Machine-learning estimates, not calculations

ML-predicted r2SCAN+rVV10 gives Fm-3m Ir(110) on Fm-3m CoSi2(111) a W_sep of 4.75 J/m².
ML-predicted r2SCAN+rVV10 gives tetragonal Ta4N5(001) on a hexagonal Nb3S4(10-10) substrate a W_sep of 2.23 J/m².
ML-predicted r2SCAN+rVV10 predicts that P21/m NbSe3(001) on Fm-3m Co2FeAl(111) has a W_sep of 2.34 J/m².
ML-predicted r2SCAN+rVV10 predicts that rhombohedral NiS(02-21) on a tetragonal AlInAs2(100) [zincblende (110)] substrate (remark: this method failed a lab check: work of separation) has a W_sep of 0.95 J/m².
ML-predicted r2SCAN+rVV10 predicts that hexagonal Co(0001) on a hexagonal MoSe2(0001) substrate (remark: this method failed a lab check: work of separation) has a W_sep of 1.1 J/m².
ML-predicted r2SCAN+rVV10 predicts that monoclinic BaBiO3(10-1) on a tetragonal MgH2(100) substrate has a W_sep of 1.22 J/m².
ML-predicted r2SCAN+rVV10 gives TiSi2(010) (Fddd) on a D88 Ti5Si3(0001) substrate a W_sep of 3.68 J/m².
ML-predicted r2SCAN+rVV10 gives cubic Mo3Si(100) on a hexagonal Pt2Si3(0001) substrate a W_sep of 3.95 J/m².
ML-predicted r2SCAN+rVV10 gives cubic TiRu(110) on a cubic Ir(111) substrate a W_sep of 5.59 J/m².
ML-predicted r2SCAN+rVV10 predicts that rhombohedral Zr3O(10-11) on an orthorhombic VB(001) substrate has a W_sep of 3.96 J/m².
ML-predicted r2SCAN+rVV10 predicts that A15 Nb3Au(110) on an orthorhombic Y3TaO7(100) substrate (remark: this method failed a lab check: work of separation) has a W_sep of 2.46 J/m².
ML-predicted r2SCAN+rVV10 gives cubic SrMg(110) on a cubic BN(110) substrate (remark: this method failed a lab check: work of separation) a W_sep of 1.24 J/m².